Machine-learning estimates, not calculations

{"compound": "P-3m1 SiTe2(01-11) on Fm-3m SrS(100)", "method": "ML-r2SCAN+rVV10", "remark": "this method failed a lab check: work of separation", "separation work [J m⁻²]": 0.3}
{"compound": "P21/c LaTaO4(100) on Pm-3m TlCl(110)", "method": "ML-r2SCAN+rVV10", "separation work [J m⁻²]": 0.9}
{"compound": "Ta(110) on Bi2O3(010) (bismite structure)", "method": "ML-r2SCAN+rVV10", "remark": "this method failed a lab check: a work of adhesion's change between two substrates", "ideal work of separation (W_sep) [J m⁻²]": 2.2}
{"compound": "ZrN(100) [Fm3̄m] on a Sc₂Si₂O₇(010) [C2/m] substrate", "method": "ML-r2SCAN+rVV10", "remark": "this method failed a lab check: work of separation", "separation work [J m⁻²]": 1.7}
{"compound": "I4/mmm In(101) on R-3m RbSmO2(10-11)", "method": "ML-r2SCAN+rVV10", "remark": "this method failed a lab check: work of separation", "separation work [J m⁻²]": 0.4}
{"compound": "AgInS₂(110) [I4̄2d] on a MgSiAs₂(110) [I4̄2d] substrate", "method": "ML-r2SCAN+rVV10", "separation work [J m⁻²]": 1.4}
{"compound": "Fm-3m ScSe(100) on P63/mmc Co(10-10)", "method": "ML-r2SCAN+rVV10", "separation work [J m⁻²]": 2.6}
{"compound": "Im-3m Ta(100) on P4/mmm MnIr(101)", "method": "ML-r2SCAN+rVV10", "separation work [J m⁻²]": 4.5}